A fitted model's guesses for known or invented materials (not calculations):

## triclinic Ti2HfCaO7 [P-1], T = 300 K
ML-r²SCAN results
isotopically pure lattice thermal conductivity: 2.51 W/(m K)

## monoclinic Sr8AgLu2LiSe12 [C2], temperature: 300
ML-r²SCAN results
mean lattice thermal conductivity with one isotope of each element at 300 K by the Boltzmann equation in r2SCAN: 1.02 W/(m K)